Estimates for ideal, clean interfaces

[ML-r2SCAN+rVV10] cubic PtSn2(111)/α2-Ti3Al(10-10) interface: work per unit area to separate the interface into two free surfaces = 2.6 J/m^2
[ML-r2SCAN+rVV10] cubic CsPbBr3(110)/monoclinic As2Se3(010) interface: work per unit area to separate the interface into two free surfaces = 0.3 J/m^2
[ML-r2SCAN+rVV10] Pnma Co2Si(100) on Pc Ag2ZnSiO4(010) (remark: this method failed a lab check: work of separation): work per unit area to separate the interface into two free surfaces = 2.2 J/m^2
[ML-r2SCAN+rVV10] cubic TmAu(111)/orthorhombic BaCu2Se2(101) interface (remark: this method failed a lab check: work of separation): work per unit area to separate the interface into two free surfaces = 2 J/m^2
[ML-r2SCAN+rVV10] cubic TiN(100)/cubic VH2(110) interface: work per unit area to separate the interface into two free surfaces = 2.1 J/m^2
[ML-r2SCAN+rVV10] tetragonal TeO2(101)/layered antiperovskite Na4OI2(001) interface: work per unit area to separate the interface into two free surfaces = 0.4 J/m^2
[ML-r2SCAN+rVV10] cubic NdSe(100)/L12 ThRh3(111) interface: work per unit area to separate the interface into two free surfaces = 2.3 J/m^2
[ML-r2SCAN+rVV10] tetragonal Sn(100)/rhombohedral Sb2Te3(0001) interface (remark: this method failed a lab check: work of separation): work per unit area to separate the interface into two free surfaces = 0.4 J/m^2
[ML-r2SCAN+rVV10] NiAl(110) on BaSO4(100) (baryte structure) (remark: this method failed a lab check: a work of adhesion's change between two substrates): reversible work per unit area to separate the interface into two free surfaces = 0.5 J/m^2
[ML-r2SCAN+rVV10] hexagonal LaGa2(10-11)/tetragonal Cu2HgSiTe4(110) interface (remark: this method failed a lab check: work of separation): work per unit area to separate the interface into two free surfaces = 1.4 J/m^2
[ML-r2SCAN+rVV10] P4/nmm Ba2OTe(001) on Cmc21 K2S3(010): work per unit area to separate the interface into two free surfaces = 0.4 J/m^2
[ML-r2SCAN+rVV10] zinc-blende BeTe(110)/pyrochlore Lu2Sn2O7(110) interface: work per unit area to separate the interface into two free surfaces = 0.8 J/m^2
[ML-r2SCAN+rVV10] cubic TiC(100)/rhombohedral BiI3(0001) interface (remark: this method failed a lab check: work of separation): work per unit area to separate the interface into two free surfaces = 0.4 J/m^2
[ML-r2SCAN+rVV10] B2 TiRe(110)/cubic ZnS(110) interface (remark: this method failed a lab check: work of separation): work per unit area to separate the interface into two free surfaces = 2.6 J/m^2
[ML-r2SCAN+rVV10] hexagonal CrSb(0001)/zinc-blende ZnTe(111)B interface (remark: this method failed a lab check: work of separation): work per unit area to separate the interface into two free surfaces = 1.1 J/m^2
[ML-r2SCAN+rVV10] rhombohedral FeBO3(0001)/trigonal CaCd2As2(10-11) interface: work per unit area to separate the interface into two free surfaces = 1.2 J/m^2